{"formula": "Sr0.5Pb0.5Zr0.75Hf0.25O3/YInO3 heterojunction on NaTaO3(001)", "xc": "an ML model of a dielectric-dependent hybrid + spin-orbit coupling", "remark": "this method failed a lab check", "conduction-band edge of the second layer above that of the first layer [eV]": 0.48}